1. Ca3PdRu3 in Cmcm: ML-r2SCAN meta-GGA absorption cross section per unit volume of a small sphere in water from 400 to 700 nm 14.8 μm²/μm³
2. SrCaCo2Fe2O7 in P1: ML-r2SCAN+U m_e* (DOS) 5.3 m0